However they are worded, all statements below give machine-learned estimates of the named method's results, not calculations or measurements. Some random noise has been added.

The table lists the ML-HSE06 incremental binding energy (separate cluster and interstitial minus the combined complex, all neutral) for a dopant-vacancy complex of composition Ga3V in germanium with one N atom in an interstitial position attached as 4.79 eV.
Result for germanium containing an extra Cl atom between lattice sites attached to a single Zn2V defect, ML-HSE06 level, interstitial detachment energy (cost of moving the added interstitial far from the cluster, all species neutral): 3.7 eV.
We consider a vacancy whose nearest neighbours include one Ga and two Zn in Ge (Fd-3m), for which the ML-HSE06 cluster binding energy (isolated neutral vacancy and dopants minus the neutral cluster) is 3.01 eV.
If ML-HSE06 is used for the N_i defect with Zr substituting for Ge as its nearest neighbour in SiGe, the resulting pair stabilization energy (energy saved by combining two neutral defects into a neutral complex) is 2.85 eV.
At the ML-HSE06 level, the interstitial binding energy (relative to the existing neutral cluster and a distant neutral interstitial, positive if bound) for an extra Au atom between lattice sites trapped by a complex of one vacancy and two Bi on adjoining lattice sites in Si (Fd-3m) is about 3.8 eV.
For a dopant-vacancy complex of composition Te4V in Si (Fd-3m) with an extra Cu atom between lattice sites attached (remark: all defects neutral), the ML-HSE06 binding energy of the added interstitial is 0.66 eV.
For the vacancy-dopant cluster MgC2V in Ge (Fd-3m), the vacancy-dopant cluster binding energy (amount by which the neutral cluster lies below all its isolated neutral parts) at the ML-HSE06 level of theory is about 2.3 eV.
According to ML-HSE06, the neutral binding energy (referenced to the two isolated neutral defects, positive if pairing is favoured) for an extra Cr atom between lattice sites next to La occupying one Si site in Si equals about 2.3 eV.
As for Zr on a host lattice site directly beside the Ni_Ge substitutional defect in germanium (remark: all defects neutral), the defect-pair binding energy with ML-HSE06 comes out at 1.5 eV.
